compound  symmetry  functional  resistivity times mean free path along worst axis [×10⁻¹⁶ Ω m²]
BaPt3In4  R-3m  ML-r2SCAN meta-GGA  49.5